# Machine-learning estimates for possibly hypothetical materials

When the (10-11) facet of Rb2Ba2Mn3TeO12 (space group P-3m1, trigonal) (from the bulk band edges) is calculated with ML-HSE06, the IP is 5.6 eV.
When Y24Ge9Te24Ir4Pt5 (space group R-3m) is calculated with ML-r2SCAN, the plasma energy ħω_p (r2SCAN) is 1.2 eV.
When Cd3B2Ru20C15 (space group P-1) is calculated with ML-r2SCAN, the bulk elastic modulus is 262 GPa.
We ran ML-r2SCAN on amorphous SiO2/HfO2 with a mixed-oxide dipole layer (50% Ba, 50% Pm) (remark: a learned potential made the glass; this method failed a lab check; the HfO2 is largely crystalline) and found that its threshold voltage shift is -1.02 V.
We ran ML-r2SCAN+rVV10 on a film of Re(0001) on SiO2(001) (α-cristobalite structure) (remark: this method failed a lab check) and found that its separation work is 2.3 J/m^2.
We ran ML-r2SCAN on Pr2Ni2Sn (space group P4/mbm, tetragonal) and found that its ρ(300 K) is 48 uOhm cm.
We ran ML-r2SCAN+rVV10 on non-crystalline (SnO2)0.753(Ga2O3)0.176(TeO2)0.071 (remark: a learned potential made the glass) and found that its ΔE_form is -1.8 eV atom⁻¹.
We ran ML-r2SCAN+rVV10 on Rb8Hg3I5Br8 (space group P-1) and found that its electron effective mass is 2.7 mₑ.
When amorphous Co51B23Fe26 is calculated with ML-r2SCAN (remark: a learned potential made the glass), the mass density is 7.9 g/cm^3.
We ran an ML model of the study of adsorption in HSE06+D4 (starting from r2SCAN's structures) on the (010) facet of IrNi5Sb6 (space group Pmc2_1, orthorhombic) and found that its adsorption energy E_ads of H2O calculated using HSE06 with the D4 dispersion correction is -0.5 eV.
When MgTiFe2Au2Al2 (space group P-4m2, tetragonal) is calculated with ML-r2SCAN, the bulk elastic modulus is 123 GPa.
When double-layer NbRhSe4 is calculated with ML-r2SCAN+rVV10 (remark: this method failed a lab check), the work of adhesion (Wad) is 0.35 J/m^2.
When non-crystalline (La2O3)0.627(Y2O3)0.191(TiO2)0.182 is calculated with ML-r2SCAN (remark: a learned potential made the glass), the energy of formation per atom is -3.4 eV atom⁻¹.
When Th2FeB2AuO10 (space group Cmc2_1, orthorhombic) is calculated with ML-r2SCAN+U, the electron effective mass is 9 mₑ.
We ran ML-r2SCAN+rVV10 on a film of Ce(001) on Zr-terminated Zr2SnC(0001) (211 MAX structure) (remark: this method failed a lab check) and found that its separation work is 3.0 J/m^2.
We ran ML-r2SCAN on a neutral magnesium vacancy in Mg3Si6As8 (space group P4_332, cubic) (at the Mg-rich extreme) and found that its E_f is 3.7 eV.
When Sc4Al2O9 (space group P-3c1, trigonal) is calculated with ML-r2SCAN, the static dielectric constant κ is 16.
When HfTe2/1L-WSe2 is calculated with ML-r2SCAN+rVV10, the unrelaxed interfacial cleavage energy is 0.3 J/m^2.
We ran ML-r2SCAN with HSE06 band edges on the 4H-SiC(000-1)/YSe interface (remark: this method failed a lab check) and found that its Schottky barrier height for electrons is 2.9 eV.
We ran ML-HSE06 + SOC on the In0.1875Al0.8125As0.5P0.5–ZnS0.4375Te0.5625 heterointerface on Ge(110) (remark: this method failed a lab check) and found that its band offset VBM(first layer) − VBM(second layer) is -0.2 eV.
We ran an ML model of a dielectric-dependent hybrid + SOC on the β-Al1.25In0.25Ga0.5O3–β-AlIn0.25Ga0.75O3 heterointerface on β-Al0.5Ga1.5O3(010) (remark: this method failed a lab check) and found that its band offset VBM(first layer) − VBM(second layer) is -0.1 eV.
We ran ML-r2SCAN on CrInNi3N (space group I4mm, tetragonal) and found that its bulk elastic modulus is 176 GPa.
When a-Fe51Co30B19 is calculated with ML-r2SCAN (remark: a learned potential made the glass), the ΔE_form is 0.0 eV atom⁻¹.
When a neutral gallium vacancy in GaTaF6 (space group P4_2/mcm, tetragonal) (at the Ga-rich extreme) is calculated with ML-r2SCAN, the E_f is 2.1 eV.
We ran ML-HSE06 on CdGaAlAs2S (space group P3m1, trigonal) and found that its estimated band gap is 1.7 eV.
When the (10-12) facet of Ni2HfSn (space group P6_3/mmc, hexagonal) is calculated with ML-BEEF-vdW, on RPBE's structures, the CH3 adsorption energy (BEEF-vdW) is 0.3 eV.
When Mg5Ga2Sn (space group I4/mcm, tetragonal) is calculated with ML-r2SCAN, the plasma frequency is 4.9 eV.
We ran ML-r2SCAN on the (111) surface of As3Ir (space group Pm-3n) and found that its work function φ is 4.9 eV.
When non-crystalline (HfO2)0.619(Al2O3)0.19(SiO2)0.19 is calculated with ML-r2SCAN (remark: a learned potential made the glass), the static dielectric constant ε0 is 13.
We ran ML-r2SCAN on a dilute Ru solute in Pd (space group Fm-3m) and found that its solution energy relative to the elemental solute is 0.5 eV.
When the GaSb–GaAs0.75Sb0.25 heterointerface on InSb(110) is calculated with ML-HSE06 + SOC (remark: this method failed a lab check), the band offset VBM(first layer) − VBM(second layer) is 0.0 eV.
We ran ML-HSE06 + SOC on the Al0.4375Ga0.5625As0.75P0.25–In0.125Al0.0625Ga0.8125As heterointerface on GaAs(001) (remark: this method failed a lab check) and found that its band offset CBM(second layer) − CBM(first layer) is -0.4 eV.